At the ML-r²SCAN level, the (2 0 1̄) face of HfCu₂Se₃ [C2/m] shows a ΔE_H* (r2SCAN) of 1.17 eV. At the ML-BEEF-vdW, on RPBE's structures level, the (011̄2) face of indium(III) oxide [R3̄c] shows a CO adsorption energy (BEEF-vdW) of -0.51 eV. According to ML-r2SCAN with HSE06 band edges, AlGaAs₂ (001) with an YPt₃ overlayer (remark: this method failed a lab check) has an Ec − EF at the interface of 0.87 eV. According to ML-HSE, Pb2MnIn2O7Cl [P4bm] has a shear elastic modulus of 33.9 GPa. According to ML-r²SCAN, W₂BiO₆ [C2/c] has a shear elastic modulus of 75 GPa. According to ML-r²SCAN, MgCa₃GeN₄ [Pnna] has an average linear thermal expansivity at T = 300 K of 9.8 10⁻⁶/K. According to ML-r²SCAN, NiNb₂Ti₃Ta₆N₂ [Fd3̄m] has an estimated E_gap of 0.00 eV. According to ML-r²SCAN, Al₇Rh₃ [Im3̄m] has a plasma energy ħω_p of 4.19 eV. At the ML-HSE level, Zn₂K₄SiGeO₈ [Cmm2] shows an estimated E_gap of 4.70 eV. According to ML-r²SCAN, Ag2MgGeTe4 [I-42m] has a directionally averaged lattice thermal conductivity κl at 300 K for a monoisotopic composition (Peierls–Boltzmann equation, r2SCAN) of 1.15 W/(m·K). At the ML-r²SCAN level, Sn in dilute solid solution in elemental mercury [P6₃/mmc] shows an enthalpy of solution from the pure element of 0.28 eV. According to ML-r2SCAN+rVV10, Bi₅Ni₂Hf₂Se₆S₈ [I4/mmm] has a shear elastic modulus of 26.9 GPa.